Estimated by a model fitted to DFT

crystal & space group & case & theory & migration barrier [eV] \\
\hline
bixbyite In2O3 & - & As–vacancy pair moving on the O sublattice, singly negative & ML-HSE & 2.96 \\
bulk 2H-WSe2 & - & interstitial Hf diffusion, doubly positive & ML-predicted r²SCAN & 1.75 \\
diamond-cubic Si & - & interstitial N diffusion, net charge 0 & surrogate r²SCAN & 1.06 \\
zircon-type HfSiO4 & - & interstitial Bi diffusion, net charge +5 & ML-predicted HSE & 1.77 \\
polar orthorhombic HfO2 & - & interstitial In diffusion, singly positive & estimated r²SCAN & 1.76 \\
wurtzite ZnO & - & Ti–vacancy pair moving on the Zn sublattice, net charge 0 & ML-r²SCAN & 1.56 \\
MgO & Fm-3m & Y migration by the vacancy mechanism, rock-salt, on Mg's site, paired with a vacancy of Mg, charge -1 & estimated HSE & 2.77 \\
rutile TiO2 & - & Ta–vacancy pair moving on the Ti sublattice, triply negative & ML-predicted HSE & 2.59 \\
zincblende CdTe & - & Zr–vacancy pair moving on the Cd sublattice, net charge 0 & ML-r²SCAN & 1.59 \\
bulk 2H-WS2 & - & interstitial La diffusion, triply positive & estimated HSE & 1.45 \\
corundum Al2O3 & - & Re–vacancy pair moving on the Al sublattice, doubly negative & surrogate HSE & 2.95 \\
zincblende AlAs & - & Ca–vacancy pair moving on the Al sublattice, net charge -4 & ML-predicted r²SCAN & 2.12 \\
fluorite-type NiSi2 & - & Ag–vacancy pair moving on the Ni sublattice & ML-predicted r²SCAN & 3.57 \\
3C-SiC & - & Mg–vacancy pair moving on the Si sublattice, singly negative & surrogate r²SCAN & 4.23 \\
zincblende GaP & - & interstitial Mo diffusion, singly positive & surrogate HSE & 1.28 \\
garnet Y3Al5O12 & - & interstitial Ru diffusion, doubly positive & ML-r²SCAN & 1.43 \\
tetragonal SnO & - & interstitial Ti diffusion, triply positive & estimated r²SCAN & 1.01 \\
wurtzite AlN & - & interstitial Fe diffusion, singly positive & ML-estimated r²SCAN & 1.2 \\
zircon-type ZrSiO4 & - & interstitial Sn diffusion, net charge 0 & ML-HSE & 0.49 \\
fcc Al & - & N–vacancy pair moving on the Al sublattice & surrogate r²SCAN & 1.43 \\
monoclinic ZrO2 & - & interstitial Al diffusion, singly positive & surrogate r²SCAN & 2.55 \\
rutile GeO2 & - & interstitial Pt diffusion, net charge +4 & surrogate r²SCAN & 2.07 \\
cuprite Cu2O & - & interstitial C diffusion, doubly negative & surrogate r²SCAN & 1.21 \\
zincblende ZnSe & - & F–vacancy pair moving on the Se sublattice, singly positive & ML-predicted HSE & 2.33 \\